Values estimated by a neural network (not first-principles results)

When the interface of Ge with In$_{0.4375}$Ga$_{0.5625}$As, pseudomorphic on GaAs(110) is calculated with ML-HSE06 + spin-orbit coupling (remark: this method failed a lab check), the VBO (Ge relative to In$_{0.4375}$Ga$_{0.5625}$As) is 0.35 eV.
When the (010) Sm$_{4}$AsS$_{3}$ surface (C2/m) is calculated with ML-r²SCAN, the surface formation energy is 0.79 J m-2.
When Cs$_{7}$Re$_{2}$TcH$_{26}$ (I-4m2) is calculated with ML-r²SCAN (remark: without LO-TO splitting), the highest Γ-point phonon frequency is 2111 cm-1.
We ran ML-r²SCAN on calcium ferrite-type strontium samarium oxide and found that its electron effective mass m* is 0.79 mₑ.
We ran ML-r²SCAN on Mg–Si–O–N glass (49.4 at.% Mg, 4.9 at.% Si, 18.7 at.% O and 27 at.% N) (remark: a learned potential made the glass) and found that its ε$_{s}$ is 11.4.
We ran ML-r²SCAN+rVV10 with HSE06 band edges on a Pd(111) contact to single-layer HfSe$_{2}$ (remark: this method failed a lab check) and found that its barrier height Φ$_{Bn}$ is 0.40 eV.
When the (100) Zn$_{2}$Cd$_{2}$CoC$_{4}$O$_{12}$ surface (I-4) (from the bulk band edges) is calculated with ML-r²SCAN+U, the IP is 7.02 eV.
We ran an ML model of a learned potential on GeAsSe glass (atomic ratio Ge:As:Se = 10:16:74) and found that its mass density (ρ) is 4.09 g/cm3.
When SrY3Nb8Si8 (C2/c) is calculated with ML-r²SCAN, the predicted band gap E$_{g}$ is 0.00 eV.
We ran ML-HSE06 + spin-orbit coupling on Zn0.6875Cd0.3125Se/In0.375Ga0.625As0.125P0.875 on GaAs(001) (remark: this method failed a lab check) and found that its CBO (In$_{0.375}$Ga$_{0.625}$As$_{0.125}$P$_{0.875}$ relative to Zn$_{0.6875}$Cd$_{0.3125}$Se) is 0.30 eV.
When Sc$_{4}$Au$_{2}$O$_{9}$ (P-3m1) is calculated with ML-r²SCAN, the high-frequency dielectric constant ε$_{∞}$ (r2SCAN) is 5.56.
When an arsenic-for-tin substitution (As$_{\mathrm{Sn}}$) in Pt$_{2}$SnS$_{6}$ (C2/m) is calculated with ML-r²SCAN+rVV10 with HSE06 band edges (remark: further charges may be stable), the acceptor level (0/1-) above E$_{v}$ is 1.66 eV.